tetragonal B2LiSr (P4/mmm) / ML-r²SCAN+rVV10 / best-axis ρλ: 15.5 ×10⁻¹⁶ Ω m²
orthorhombic Au4In2Pd (Cmmm) / ML-r²SCAN / best-axis ρλ: 11.3 ×10⁻¹⁶ Ω m²
trigonal Au3Co2Ni5Tb18 (P-31c) / ML-r²SCAN / best-axis ρλ: 29.5 ×10⁻¹⁶ Ω m²
monoclinic As3S2TeY6 (C2/m) / ML-r²SCAN+rVV10 / best-axis ρλ: 18.9 ×10⁻¹⁶ Ω m²
orthorhombic Ga3GeY2 (Pmm2) / ML-r²SCAN / best-axis ρλ: 18.2 ×10⁻¹⁶ Ω m²
orthorhombic CuMg6Y (Amm2) / ML-r²SCAN / best-axis ρλ: 14.0 ×10⁻¹⁶ Ω m²
hexagonal Bi2Cu2InK6Sc5 (P-6m2) / ML-r²SCAN / best-axis ρλ: 36.3 ×10⁻¹⁶ Ω m²
tetragonal Co2GaGeY (I4mm) / ML-r²SCAN / best-axis ρλ: 11.8 ×10⁻¹⁶ Ω m²
orthorhombic Hf2Pt9Sb (Cmce) / ML-r²SCAN / best-axis ρλ: 29.4 ×10⁻¹⁶ Ω m²
orthorhombic Au3LaMn3Rh13Y2 (Cmmm) / ML-r²SCAN / best-axis ρλ: 11.7 ×10⁻¹⁶ Ω m²
orthorhombic Ag3Co14Cr2Zn6Zr6 (Cmc21) / ML-r²SCAN / best-axis ρλ: 21.4 ×10⁻¹⁶ Ω m²
tetragonal Fe2Pd20SbSr3Te6 (P42/mnm) / ML-r²SCAN / best-axis ρλ: 20.6 ×10⁻¹⁶ Ω m²
V2RhAu6 (C2/m) / ML-r²SCAN / best-axis ρλ: 20.4 ×10⁻¹⁶ Ω m²
tetragonal Pd2Sr2Y (P4/mbm) / ML-r²SCAN+rVV10 / best-axis ρλ: 23.1 ×10⁻¹⁶ Ω m²
orthorhombic Cu2Fe3O3 (Immm) / ML-r²SCAN / best-axis ρλ: 19.9 ×10⁻¹⁶ Ω m²
orthorhombic AlMg6Zn5 (Cmmm) / ML-r²SCAN / best-axis ρλ: 9.0 ×10⁻¹⁶ Ω m²
tetragonal AuMn3 (I4/mmm) / ML-r²SCAN / best-axis ρλ: 12.8 ×10⁻¹⁶ Ω m²
SrCa5Ni2 (Immm) / ML-r²SCAN / best-axis ρλ: 22.6 ×10⁻¹⁶ Ω m²
orthorhombic Ag6Cu6Sr (Immm) / ML-r²SCAN / best-axis ρλ: 12.2 ×10⁻¹⁶ Ω m²
rhombohedral Ac4P3 (R-3m) / ML-r²SCAN+rVV10 / best-axis ρλ: 33.7 ×10⁻¹⁶ Ω m²
hexagonal As2BaIn2 (P63/mmc) / ML-r²SCAN+rVV10 / best-axis ρλ: 389 ×10⁻¹⁶ Ω m²
tetragonal AgGa2Pt5Sc2Ti (I4mm) / ML-r²SCAN / best-axis ρλ: 13.1 ×10⁻¹⁶ Ω m²
triclinic Ba2Mg2Y5 (P-1) / ML-r²SCAN / best-axis ρλ: 38.4 ×10⁻¹⁶ Ω m²
rhombohedral C2Ti2Zr (R-3m) / ML-r²SCAN / best-axis ρλ: 13.8 ×10⁻¹⁶ Ω m²